# Learned estimates of DFT results for known or invented materials (not simulated directly)

crystal	symmetry	system	theory	remark	result
ScB3O6	P63mc	(21-30) surface	ML-DFT-r2SCAN	-	valence band maximum below the vacuum level 7.50 eV
Rb2ZnSe2	Ibam	-	ML-r2SCAN+rVV10	-	hole effective mass 2.70 m_e
MgMnW2O6	C2/c	-	ML-r2SCAN+U	-	E_f -2.20 eV/atom
ZnTaO3F	P-1	nickel substitutional on tantalum	ML-r2SCAN with HSE06 band edges	further charges may be stable	(1+/0) level relative to the valence band maximum 1.21 eV
Ag8Tl3Ta2O6F9	I4/mmm	-	ML-DD-RSH-CAM with spin-orbit coupling	-	predicted bandgap 3.20 eV
AgBiS2	R-3m	Bi on Ag's site	ML-r2SCAN with HSE06 band edges	further charges may be stable	(1+/0) level relative to the valence band maximum 1.07 eV
V5S8(100) surface	P-1	-	ML-r2SCAN+rVV10	-	surface energy 0.58 J/m²
NaCd5S8	F-43m	-	ML-DFT-r2SCAN	-	bulk elastic modulus 56 GPa
VCoPd6	P4/mmm	-	ML-DFT-PBEsol	-	predicted bandgap 0.00 eV
CoGeTe	Pbca	N on Te's site	ML-r2SCAN with HSE06 band edges	further charges may be stable	acceptor ionization energy (0/1−) 0.34 eV
interface between Na (110) and SrO (001)	-	-	ML-r2SCAN+rVV10 with HSE06 band edges	-	electron Schottky barrier 1.42 eV
RbBaNbO4	P-3m1	oxygen vacancy, in the growth limit that most favours this defect	ML-r2SCAN with HSE06 band edges	further charges may be stable	formation energy ΔEf with the Fermi level at the center of the bandgap 0.29 eV